{"compound": "CaSnF6", "space_group": "R-3m", "method": "ML-DFT (r2SCAN)", "r2SCAN gap without SOC [eV]": 6.2}
{"compound": "MgZnGe2P4", "space_group": "I-4", "system": "substitutional Ti impurity at the P site", "method": "ML-r²SCAN, against HSE06's band edges", "depth of the deepest CTL from the closest band edge [eV]": 0.8}
{"compound": "Pb2TeO6", "space_group": "P312", "method": "ML-DFT (r2SCAN)", "maximum longitudinal piezoelectric voltage coefficient g_33* [mV m/N]": 23}
{"compound": "BaSrMgMnSi2Ge2", "space_group": "R-3m", "method": "ML-DFT (r2SCAN)", "interband imaginary permittivity ε″ at 0.5 eV": 12}
{"compound": "Pb7NiRe8F48", "space_group": "R-3", "method": "ML-PBE0", "magnetic moment [Bohr magnetons per atom]": 0.04}
{"compound": "Y2BiSb16S4", "space_group": "Fddd", "method": "ML-r²SCAN+rVV10", "interband imaginary permittivity ε″ at 5 eV": 6.3}
{"compound": "K2RbThTlF9", "space_group": "P21", "method": "ML-DFT (r2SCAN)", "ΔE to next CB [eV]": 0.5}
{"compound": "Sr2IBrF2", "space_group": "P4mm", "method": "ML-r²SCAN+rVV10", "bulk modulus [GPa]": 33}
{"compound": "LaCu5Au7", "space_group": "Immm", "method": "ML-DFT (r2SCAN)", "equivalent Debye temperature for the first phonon frequency moment [K]": 209}
{"compound": "Co(0001) on Mo2C(111) (ζ-Fe2N structure)", "method": "ML-r²SCAN+rVV10", "interfacial separation [Å]": 1.5}
{"compound": "Zr3TiSb2As2", "space_group": "P3m1", "method": "ML-DFT (r2SCAN)", "interband imaginary permittivity ε″ at 3 eV": 15}
{"compound": "La2CuZn7", "space_group": "P4mm", "method": "ML-DFT (r2SCAN)", "average volume per atom [A^3/atom]": 19}
{"compound": "Ca8Cu2Au3", "space_group": "Cmmm", "method": "ML-DFT (r2SCAN)", "interband imaginary permittivity ε″ at 0.5 eV": 76}
{"compound": "ScNb2Ga2", "space_group": "Cmmm", "method": "ML-DFT (r2SCAN)", "lowest free-carrier plasma energy [eV]": 2.8}
{"compound": "Pm-3m TiRu(100)/Pm-3m BaSnO3(100) stack, coincidence cell 4", "method": "ML-r²SCAN+rVV10", "dipole potential step across the interface [eV]": 0.3}
{"compound": "Sc2Ta3B3Pt14", "space_group": "Pmmm", "method": "ML-DFT (r2SCAN)", "interband imaginary permittivity ε″ at 0.5 eV": 48}